Surrogate-model predictions

formula & symmetry & case & functional & result \\
\hline
SiGe, ordered as zinc blende (the real alloy is random) & - & nearest-neighbour configuration of substitutional Bi on the Ge site and B occupying one Ge site & ML-predicted HSE06 & binding energy when E_F lies at the conduction band's bottom 0.37 eV \\
w-AlN & - & Re_Al-Zn_Al pair & ML-estimated HSE06 & binding energy (positive if they attract) (Re_Al(+1) + Zn_Al(-1) → Re_Al–Zn_Al(0)) 0.67 eV \\
diamond (C) & - & complex of O in place of one C atom and a Na interstitial & ML-estimated HSE06 & energy lowering upon pairing, O_C(0) + Na_i(+1) → O_C–Na_i(+1) 1.48 eV \\
α-Al2O3 & - & Li atom occupying an Al site next to a Fe atom at an interstitial site & ML-HSE06 & binding energy (positive if they attract) (Li_Al(-2) + Fe_i(+2) → Li_Al–Fe_i(0)) 2.62 eV \\
m-HfO2 & - & C_Hf-Lu_Hf complex & ML-HSE06 & association energy for C_Hf(-4) + Lu_Hf(-1) → C_Hf–Lu_Hf(-5) -0.49 eV \\
bixbyite In2O3 & - & aluminum atom occupying an indium site paired with an extra, interstitial cobalt atom & estimated HSE06 & binding energy (positive if they attract) (between neutral defects) 0.31 eV \\
quartz (SiO2) & P3221 & substitutional Be on the Si sublattice next to substitutional K on the Si sublattice & ML-HSE06 & energy released by the reaction Be_Si(-2) + K_Si(-2) → Be_Si–K_Si(-4) -0.96 eV \\
HfZrO4 & Pc & complex of substitutional Ta on the Hf sublattice and a K interstitial, an ordered alloy & surrogate HSE06 & energy gain upon Ta_Hf(-3) + K_i(+1) → Ta_Hf–K_i(-2) 1.04 eV \\
zircon (ZrSiO4) & - & Cl replacing an O atom paired with W replacing a Si atom & ML-predicted HSE06 & binding energy in the neutral charge state 1.27 eV \\
zinc-blende ZnSe & - & first-neighbour pair formed by one Sc atom in place of a host Zn atom and a single Co interstitial & ML-HSE06 & binding energy (positive if they attract) (Sc_Zn(+1) + Co_i(+1) → Sc_Zn–Co_i(+2)) -0.29 eV \\
wurtzite GaN & - & single N interstitial and interstitial F on neighbouring sites & estimated HSE06 & energy gain upon F_i(-1) + N_i(0) → F_i–N_i(-1) 0.58 eV \\
4H-SiC & - & nearest-neighbor pair of a Be atom at an interstitial site and In replacing a Si atom & surrogate HSE06 & charge-conserving binding energy for In_Si(-1) + Be_i(0) → In_Si–Be_i(-1) 0.24 eV \\